Surrogate-model predictions

ML-r²SCAN+rVV10 run on tetragonal Sr4As2O(001)/zircon GdVO4(110) interface finished: interface separation energy = 0.85 J/m²
ML-r²SCAN+rVV10 run on AlB2-type ThNi2(10-11)/NaCl-type ThP(100) interface finished: interface separation energy = 2.14 J/m²
ML-r²SCAN+rVV10 run on orthorhombic Ba2PdF6(100)/cubic GaSb(100) interface finished: interface separation energy = 0.97 J/m²
ML-r²SCAN+rVV10 run on orthorhombic RuB2(110)/GaSe(0001) [P6_3/mmc] interface (remark: this method failed a lab check: work of separation) finished: interface separation energy = 0.38 J/m²